monolayer MoTe2 on AuIn2(111) was studied in ML-r2SCAN+rVV10 with HSE06 band edges (remark: this method failed a lab check), where its E_c − E_F at the interface equals 0.53 eV.
Within ML-r2SCAN+rVV10 with HSE06 band edges, monolayer MoS2 on Cd(10-10) (remark: this method failed a lab check) is found to have an E_c − E_F at the interface of 0.35 eV.